Estimates, from a fitted model

For each compound: ML-estimated lattice constant c [angstroms]; ML-estimated total thermal conductivity [W/(m K)]
barium aluminum hydride BaAl2H2 (No. 164) is 5.09 4.49
P63/mmc TbSc2Al is 7.48 10.8
Lu-Sn-Co compound LuSn6Co6 (No. 191) is 7.73 11.5
Cu-Pd-Sn compound CuPdSn2 (No. 164) is 6.40 45.2
lithium silver fluoride LiAgF4 (No. 140) is 10.12 1.98
potassium neodymium oxide KNdO2 (No. 166) is 19.28 4.05
lutetium manganese gallium germanide LuMn6Ga0.3Ge5.7 (No. 191) is 8.43 3.94
P-31c CsBaBe2B2O6F is 17.19 2.01
cerium aluminum gallium germanide Ce2Al2GaGe (No. 109) is 8.77 2.82
CCd2Ce3F3 (No. 146) is 11.07 2.16
potassium vanadium bromide KVBr3 (No. 194) is 6.56 0.99
Pt-Re compound Pt0.55Re0.45 (No. 194) is 7.08 39.6
Al0.57Nd2Si2.43S3.5N3.5 (No. 113) is 5.78 2.75
copper osmium oxide CuOs2O6 (No. 136) is 5.97 14.2
P63/mmc NbNi0.4Mn1.6 is 8.55 6.2
praseodymium titanium gold arsenide Pr2Ti3Au9As7 (No. 174) is 5.20 2.00
IrSi5Yb (No. 123) is 7.17 9.0
C2K2O6Pb (No. 166) is 14.20 1.11
BaK2Se6Sn2 (No. 130) is 14.49 0.57
Co6Dy2PdSi4 (No. 166) is 9.21 17.3
P63/mmc Ba2.7Sr0.3FeIr2O8.5 is 15.18 1.73
potassium scandium fluoride KSc3F10 (No. 186) is 9.54 2.96
P42/mnm Sr3Si4 is 7.53 3.15
iridium sulfide Ir5S4 (No. 87) is 5.91 16.4